Surrogate-model predictions

We ran surrogate HSE06 on substitutional lanthanum on the gallium sublattice next to magnesium in place of one gallium atom in β-Ga2O3 and found that its binding energy of the pair in charge state -1 is 0.07 eV. When Be on Ga's site next to Y on Ga's site in wurtzite GaN is calculated with surrogate HSE06, the pair binding energy at total charge -1 is 0.2 eV. We ran surrogate HSE06 on I occupying one S site directly beside one Li atom in an interstitial position in cubic ZnS and found that its binding energy (positive if they attract) (between neutral defects) is 1.19 eV. When a defect pair of Na incorporated on the Si sublattice and a vanadium interstitial in zircon-type hafnium silicate is calculated with ML-HSE06, the binding energy E_b (Na_Si^{-3} + vanadium_i^{+2} → (Na_Si-vanadium_i)^{-1}, positive if bound) is 3.33 eV.